Surrogate-model predictions

{"formula": "zinc-blende ZnTe", "sg": "F-43m", "case": "Ga hopping between interstitial positions, singly negative", "xc": "ML-predicted r2SCAN", "migration barrier [eV]": 0.82}
{"formula": "ZnO", "sg": "P63mc", "case": "As migration by the interstitial mechanism, wurtzite, charge -1", "xc": "surrogate HSE06", "migration barrier [eV]": 1.03}